Estimates for ideal, clean interfaces

At the estimated r2SCAN+rVV10 level, the CuBSe2(110)/silver cobalt oxide (0001) interface shows a work of separation per unit area of 1.2 J m-2.
At the estimated r2SCAN+rVV10 level, tantalum(110) on rutile-structured silica(100) (remark: this method failed a lab check: a work of adhesion's change between two substrates) shows an interface separation energy of 1.4 J m-2.
At the estimated r2SCAN+rVV10 level, the PdCu3(100)/ruthenium(10-11) interface shows a work of separation per unit area of 4.4 J m-2.
At the estimated r2SCAN+rVV10 level, Pm-3m Ti3AlC(100) on P-3m1 Ge2As2Te5(0001) (remark: this method failed a lab check: work of separation) shows a work of separation per unit area of 1.8 J m-2.